Surrogate-model predictions

SiC in P63mc, Sn migration by the vacancy mechanism, 4H, on C's site, paired with a vacancy of C, charge -2 by ML-HSE06 → diffusion barrier 5.19 eV
alpha-Al2O3 in R-3c, Ge_Al-Sb_Al complex by estimated HSE06 → neutral binding energy 0.46 eV